Learned estimates of DFT results for possibly hypothetical materials:

[ML-r2SCAN] PtGe on ZnO(000-1): interface energy = 1.23 J/m²
[ML-r2SCAN+rVV10 with HSE06 band edges] I4/m Zr5Te4(110) on R-3m MgCN2(11-20) (remark: this method failed a lab check): electron barrier = 1.90 eV
[ML-r2SCAN+rVV10] amorphous 55Al2O3·27.9TiO2·17.1HfO2 (remark: a learned potential made the glass): formation energy = -3.31 eV/atom
[ML-r2SCAN+rVV10] PbFBr2 (space group C2/m, no. 12): hole mass = 1.92 m_e
[ML-r2SCAN] MgVN2 (space group P4/mmm, no. 123): formation energy = -1.13 eV/atom
[ML-RPBE] Zr6CuC4 (space group Cmcm, no. 63), (110) slab: adsorption energy of CH3 by RPBE = -0.21 eV
[an ML model of the study of adsorption in HSE06 (starting from r2SCAN's structures)] ZrNiLi4 (space group R3m, no. 160), (10-11) slab: adsorption energy of H by HSE06 = -0.82 eV
[ML-r2SCAN+U] Ba2CrNbO6 (space group Fm-3m, no. 225): hole mass = 3.3 m_e
[ML-r2SCAN+rVV10] C13H16O4Cr (space group P21, no. 4): hole mass = 30.1 m_e
[ML-r2SCAN] ScZr2TaC4 (space group R-3m, no. 166), neutral C-site vacancy, at the C-rich extreme: formation energy = 0.49 eV
[ML-r2SCAN] LaYCo2Ge4 (space group Amm2, no. 38): predicted band gap = 0.00 eV
[ML-r2SCAN] CrTa2B4 (space group Immm), (001) surface: work function = 4.20 eV
[ML-HSE06] CaMg2Mn2(HfSb2)5 (space group P-1, no. 2): predicted band gap = 0.00 eV
[ML-r2SCAN with HSE06 band edges] ZnTiO3 (space group R3c), N on O's site (remark: further charges may be stable): transition level above valence band (0/-1) = 1.64 eV
[ML-r2SCAN+rVV10] Fm-3m CaS(100) on P63/mmc CuScO2(11-20) (remark: this method failed a lab check): work of separation = 0.98 J/m²
[ML-r2SCAN] Tc3Ti in contact with amorphous Al2O3, with 4.5 interfacial O atoms per nm² (remark: a learned potential made the glass): unrelaxed work of separation = 2.53 J/m²